Estimates for ideal, clean interfaces

When Hf(0001) on top of BaWO<sub>4</sub>(101) is calculated with ML-r2SCAN+rVV10 (remark: this method failed a lab check: a work of adhesion's change between two substrates), the work of separation (WoS) is 0.89 J/m². When P4/nmm HfSiS(001) on Fm-3m TiN(100) is calculated with ML-r2SCAN+rVV10, the work of interfacial separation is 0.82 J/m².